These calculated values have been blurred a little, so none is exact

Formula  Symmetry  System  Theory  Remark  Result
HfO2  Pca21  F occupying one O site with a single Zr atom replacing Hf as its nearest neighbour  approximate HSE06  -  binding energy with pair and constituents neutral 0.57 eV
wurtzite GaN  P63mc  Mn substituting for Ga directly beside Cd substituting for Ga  approximate HSE06  -  ε(+1/0) above the valence band maximum 0.83 eV
diamond cubic Si  Fd-3m  nearest-neighbor pair of a B_Si substitution and gold on the silicon site  approximate HSE06  -  complex binding energy for total charge -1 -0.26 eV
alpha-Al2O3  R-3c  C on O's site next to a vacancy of O  approximate HSE06  C_O–v_O(+6) can rearrange into a lower defect; the host may rearrange around C_O–v_O(+6); C_O–v_O(+6) may not be converged; C_O(+4) may not be converged  pair binding energy at total charge +6 -1.94 eV